Surrogate-model predictions

Q: What does ML-predicted DFT-HSE06 give for a nearest-neighbor Be<sub>i</sub>–Mg<sub>In</sub> pair in CuAu-I ordered In<sub>0.5</sub>Ga<sub>0.5</sub>As (ordered alloy phase)?
A: The E<sub>bind</sub> for Mg<sub>In</sub><sup>-</sup> + Be<sub>i</sub><sup>2+</sup> -> (Mg<sub>In</sub>-Be<sub>i</sub>)<sup>+</sup> (energy cost of separating the pair) is 0.79 eV.

Q: What does ML-estimated DFT-r2SCAN give for Sb<sub>i</sub> migration in fluorite-type CaF<sub>2</sub> (charge state +5)?
A: The migration barrier is 3.03 eV.

Q: What does surrogate DFT-HSE06 give for a nearest-neighbor Sb<sub>Ga</sub>–Be<sub>Ga</sub> pair in monoclinic Ga<sub>2</sub>O<sub>3</sub> (remark: shallow levels aren't counted)?
A: The E(2+/+) - E<sub>VBM</sub> is 0.41 eV.

Q: What does ML-DFT-HSE06 give for a nearest-neighbor Sn<sub>Ge</sub>–Pd<sub>Ge</sub> pair in zinc blende Si<sub>0.5</sub>Ge<sub>0.5</sub> (ordered alloy phase) (remark: shallow levels aren't counted)?
A: The E<sub>CBM</sub> - E(−/2−) is 0.02 eV.

Task: estimate the ML-DFT-HSE06 result for diffusion of the As<sub>O</sub>-Va<sub>O</sub> complex in wurtzite BeO (charge state -1).
Answer: migration barrier 5.13 eV

Task: estimate the surrogate DFT-HSE06 result for a nearest-neighbor K<sub>i</sub>–C<sub>O</sub> pair in α-Al<sub>2</sub>O<sub>3</sub> (R-3c) (remark: shallow levels aren't counted).
Answer: E<sub>CBM</sub> - E(7+/5+) 7.45 eV

Q: What does surrogate DFT-HSE06 give for a nearest-neighbor C<sub>i</sub>–Zr<sub>Si</sub> pair in alpha-quartz SiO<sub>2</sub> (P3<sub>2</sub>21) (remark: shallow levels aren't counted)?
A: The E(−/2−) - E<sub>VBM</sub> is 5.64 eV.

Q: What does surrogate DFT-r2SCAN give for F migration by the interstitial mechanism in CdTe (F-43m) (zinc-blende, charge -1)?
A: The migration barrier is 0.96 eV.